Approximate values from a learned model for materials that may not exist:

Within ML-r²SCAN, MgPtAl₂O₆ (space group R3, rhombohedral) is found to have a vibrational contribution to the free energy at 1000 K of -134 meV atom⁻¹.
Within ML-r²SCAN, Al5P3Se3 (space group Pmm2) is found to have a vibrational contribution to the free energy at 1000 K of -293 meV atom⁻¹.
Mg₂SeTe (space group P-4m2, tetragonal) was studied in ML-r2SCAN+rVV10, where its vibrational contribution to the free energy at 1000 K equals -408 meV atom⁻¹.
BaIn2O4 (space group Pnma) was studied in ML-r²SCAN, where its vibrational contribution to the free energy at 1000 K equals -273 meV atom⁻¹.
Fr2NaScF6 (space group Fm-3m) was studied in ML-r²SCAN, where its vibrational contribution to the free energy at 1000 K equals -375 meV atom⁻¹.
Within ML-r²SCAN, Ag2BaO2 (space group C2/c) is found to have a vibrational contribution to the free energy at 1000 K of -412 meV atom⁻¹.
MgCdHgO₄ (space group P2₁2₁2₁, orthorhombic) was studied in ML-r²SCAN, where its vibrational contribution to the free energy at 1000 K equals -268 meV atom⁻¹.
Within ML-r2SCAN+U, SrNb₄O₈ (space group P-1, triclinic) is found to have a vibrational contribution to the free energy at 1000 K of -210 meV atom⁻¹.